This document contains no calculations or measurements, only machine-learned estimates of what each named method would give. Some random noise has been added.

At the ML-HSE06 level, the binding energy of the added interstitial for Si-I containing the Au_i defect attached to a complex of one vacancy and three In on adjoining lattice sites (remark: all defects neutral) is 2.7 eV.
For Re (0001) on Hf-terminated SrHfO₃ (010) with a sheet density of 1.1e15 N atoms per cm² where the two meet (remark: this method failed a lab check: a work of adhesion's change between two substrates), the relaxed film-substrate work of separation at the ML-r2SCAN+rVV10 level of theory is 0.8 J m⁻².
The ML-HSE06 Eb (energy released on pairing) for neutral pair from neutral constituents for the zinc-hydrogen pair (Zn_i–H_As) in AlAs (aluminum arsenide) is 2.67 eV.
According to ML-HSE06, the incremental interstitial binding energy for interstitial H held at the vacancy-dopant cluster B2V in diamond-cubic germanium (Fd-3m) (remark: all defects neutral) equals about 3.06 eV.
ML-r²SCAN puts the relaxed work of adhesion for La-terminated La₂SiO₅ (010) coated with In (101), with 3.2e14 atoms/cm² of F at the boundary (remark: not checked against measurements) at 1.1 J m⁻².
[ML-r2SCAN+rVV10] The relaxed separation energy per unit area for a layer of Ba (110) on a substrate of Ni₂Si (210) with 1.57 ML of Mn sandwiched between them (remark: this method has passed no lab check, and failed one on pairs that react) is 2.3 J m⁻².
Note that the ML-HSE06 full dissociation energy (cost of separating the cluster into a vacancy and individual dopants, all neutral) for the SnBeV complex in diamond cubic Si (Fd-3m) is about 2.5 eV.
According to ML-r²SCAN, the work of adhesion (energy per area to part the interface into relaxed surfaces, leaving the impurity where the energy is lower) for TiN (001) bonded to MoB (112) with Mn at an areal density of 7.8 nm^-2 in between (remark: not checked against measurements) equals 2.84 J m⁻².
For C on a host lattice site where Pd₂Si meets Ge (111) (remark: an idealized interface), the ML-r²SCAN segregation energy (negative when the best interface site is more stable than a site inside the semiconductor) is -0.4 eV.
Estimated relaxed work of separation for the Cr (110)/TiSi-terminated Ti₅Si₃ (10-11) boundary decorated with 0.80 ML of Cl (remark: this method has passed no lab check, and failed one on pairs that react) (ML-r2SCAN+rVV10): 1.6 J m⁻².
[ML-r2SCAN+rVV10] The relaxed work of separation (impurity left on the energetically preferred surface) for Re (0001) bonded to β-silicon nitride-structured Si₃N₄ (0001) with C at 2.0 atoms per nm² in between (remark: this method failed its lab check) is about 3.1 J m⁻².
Evaluating the work of separation (relaxed, with the impurity staying on whichever surface gives the lower energy) for the Ag (001)/Mo₂C (111) boundary decorated with a sheet density of 3.1e14 H atoms per cm² (remark: not checked against measurements) with ML-r²SCAN gives 1.99 J m⁻².
Note that the ML-HSE06 pair binding energy (neutral pair from neutral constituents, positive = bound) for a B–Te defect pair (B_In–Te_P) in InP is 0.71 eV.
Based on ML-r²SCAN, the segregation energy (minimum dopant energy over interface sites minus its energy within the semiconductor) for the a-PrYO₃/Ge (100) interface with S substituting for Ge (remark: an idealized interface; a learned potential made the glass) is estimated at about -3.63 eV.
